# Machine-learning estimates for possibly hypothetical materials (not simulated directly)

We ran ML-r2SCAN+rVV10 on the (10-14) surface plane of BiYTe$_{3}$ (R-3m) (from the bulk band edges) and found that its valence band maximum below the vacuum level is 5.22 eV.

We ran ML-r2SCAN+rVV10 on the (0 0 1) surface plane of TaS$_{2}$F$_{2}$ (P-1) (from the bulk band edges) and found that its valence band maximum below the vacuum level is 5.91 eV.

We ran ML-r2SCAN+rVV10 on the (1 0 1) surface plane of ZnBaSe$_{2}$ (Pnma) (from the bulk band edges) and found that its valence band maximum below the vacuum level is 4.92 eV.

When the (0 0 1) surface plane of Nb$_{2}$O$_{2}$Cl$_{3}$ (C2/c) (from the bulk band edges) is calculated with ML-HSE06, the valence band maximum below the vacuum level is 5.82 eV.

When the (10-12) surface plane of YLaTeO$_{6}$ (P-31c) (from the bulk band edges) is calculated with ML-HSE06, the valence band maximum below the vacuum level is 7.86 eV.

When the (1 0 0) surface plane of Pd$_{3}$Rb$_{2}$Se$_{4}$ (Fddd) (from the bulk band edges) is calculated with ML-HSE06, the valence band maximum below the vacuum level is 4.65 eV.

We ran ML-HSE06 on the (0 1 -1) surface plane of SrMn$_{2}$P$_{2}$O$_{8}$ (P-1) (from the bulk band edges) and found that its valence band maximum below the vacuum level is 6.92 eV.

When the (0 1 0) surface plane of KO$_{3}$ (P2$_{1}$/c) (from the bulk band edges) is calculated with ML-HSE06, the valence band maximum below the vacuum level is 6.44 eV.